Estimated by a model fitted to DFT

Within surrogate r2SCAN+rVV10, the Ca(100)/Zn(0001) interface is found to have a separation work of 1.51 J m-2.

Within surrogate r2SCAN+rVV10, C2/m TaAs2(20-1) on P21/c Pt5Se4(001) is found to have a separation work of 1.35 J m-2.

the Fe3Al2Si4(010)/4H SiC(11-20) interface was studied in surrogate r2SCAN+rVV10 (remark: this method failed a lab check: work of separation), where its separation work equals 2.49 J m-2.

the SrCN2(01-12)/CdCN2(11-20) interface was studied in surrogate r2SCAN+rVV10, where its separation work equals 0.98 J m-2.

Pm-3m YB6(111) on P6/mmm LaCu2(0001) was studied in surrogate r2SCAN+rVV10, where its separation work equals 2.21 J m-2.

the Mo3Al2C(110)/Ca3SiO(001) interface was studied in surrogate r2SCAN+rVV10 (remark: this method failed a lab check: work of separation), where its separation work equals 1.84 J m-2.

a Ca(001)/TiB(101) (FeB type) stack was studied in surrogate r2SCAN+rVV10 (remark: this method has passed no lab check, and failed one on pairs that react), where its ideal work of separation (W_sep) equals 2.23 J m-2.

Within surrogate r2SCAN+rVV10, the Mg(10-10)/rock-salt NbN(100) interface is found to have a separation work of 1.49 J m-2.

the LaNi2(100)/Lu2O3(100) interface was studied in surrogate r2SCAN+rVV10 (remark: this method failed a lab check: work of separation), where its separation work equals 2.19 J m-2.

the TmAu(100)/HfW2(100) interface was studied in surrogate r2SCAN+rVV10, where its separation work equals 3.92 J m-2.

F-43m SiGe(110) on P42/mnm ZnF2(110) was studied in surrogate r2SCAN+rVV10, where its separation work equals 1.22 J m-2.

the PdTe(10-10)/NaCl(100) interface was studied in surrogate r2SCAN+rVV10 (remark: this method failed a lab check: work of separation), where its separation work equals 0.19 J m-2.

the MgAg(100)/CuGaSe2(110) interface was studied in surrogate r2SCAN+rVV10 (remark: this method failed a lab check: work of separation), where its separation work equals 1.21 J m-2.

Within surrogate r2SCAN+rVV10, Pm-3m MgAu(110) on Fd-3m LuIr2(111) is found to have a separation work of 2.88 J m-2.

Within surrogate r2SCAN+rVV10, the WC(10-10)/Cr5B3(101) interface is found to have a separation work of 5.97 J m-2.

the Cu(111)/MgBr2(0001) interface was studied in surrogate r2SCAN+rVV10 (remark: this method failed a lab check: work of separation), where its separation work equals 0.27 J m-2.

P-6m2 TaN(10-10) on R-3m LiCoO2(10-14) was studied in surrogate r2SCAN+rVV10 (remark: this method failed a lab check: work of separation), where its separation work equals 2.62 J m-2.

Within surrogate r2SCAN+rVV10, the LaInO3(100)/Na2S5(110) interface is found to have a separation work of 0.69 J m-2.

the Sb2Te2Se(0001)/RbN3(100) interface was studied in surrogate r2SCAN+rVV10, where its separation work equals 0.24 J m-2.

the ErMg(111)/PbO(100) interface was studied in surrogate r2SCAN+rVV10 (remark: this method failed a lab check: work of separation), where its separation work equals 1.4 J m-2.

the BaAg5(11-21)/LaBi(100) interface was studied in surrogate r2SCAN+rVV10, where its separation work equals 1.1 J m-2.

Within surrogate r2SCAN+rVV10, the TiN(100)/Ti2GaN(0001) interface is found to have a separation work of 3.11 J m-2.

Within surrogate r2SCAN+rVV10, the YPd3(110)/Cs2TeCl6(110) interface (remark: this method failed a lab check: work of separation) is found to have a separation work of 2.14 J m-2.

Within surrogate r2SCAN+rVV10, Pnnm FeAs2(010) on P63mc GaN(11-20) is found to have a separation work of 1.28 J m-2.